Estimates for ideal, clean interfaces

formula & functional & remark & ideal work of separation [J m-2] \\
\hline
Pt₂Ge(101̄0) (P6̄2m)/Co₂FeAl(111) (Fm3̄m) stack & estimated r2SCAN+rVV10 & - & 3.9 \\
VIr₃(111) (Pm3̄m)/IrO₂(101) (P4₂/mnm) stack & estimated r2SCAN+rVV10 & - & 3.7 \\
P4/mmm FePt(001) on I4/mmm Pt2Si(101) & estimated r2SCAN+rVV10 & - & 3.5 \\
rutile-structured SnO₂(101)/Mg(0001) interface & estimated r2SCAN+rVV10 & this method failed a lab check: a work of adhesion's change between two substrates & 5.2 \\
ZrRu(100) (Pm3̄m)/MgAl₂Se₄(0001) (R3̄m) stack & estimated r2SCAN+rVV10 & this method failed a lab check: work of separation & 1.5 \\
ZrW₂(111) (Fd3̄m)/La₄Ti₃O₁₂(0001) (R3̄) stack & estimated r2SCAN+rVV10 & this method failed a lab check: work of separation & 2.6 \\
P63/mmc PdTe(10-10) on P-43m Cu3TaSe4(110) & estimated r2SCAN+rVV10 & this method failed a lab check: work of separation & 0.6 \\
Au(111) (Fm3̄m)/BiOBr(001) (P4/nmm) stack & estimated r2SCAN+rVV10 & this method failed a lab check: work of separation & 0.4 \\